Estimated by a model fitted to DFT

{"compound": "film of bcc molybdenum(110) on cubic LaRu2(110)", "method": "surrogate r2SCAN+rVV10", "work of separation [J/m²]": 4.51}
{"compound": "film of tetragonal hafnium dihydride (112) on trigonal lanthanum oxysulfide (01-11)", "method": "surrogate r2SCAN+rVV10", "remark": "this method failed a lab check: work of separation", "work of separation [J/m²]": 1.25}
{"compound": "film of hexagonal titanium diboride (0001) on β-NaN3(01-12)", "method": "surrogate r2SCAN+rVV10", "remark": "this method failed a lab check: work of separation", "work of separation [J/m²]": 1.29}
{"compound": "film of B20 PdGa(100) on tetragonal pentatungsten trisilicide (100)", "method": "surrogate r2SCAN+rVV10", "work of separation [J/m²]": 2.79}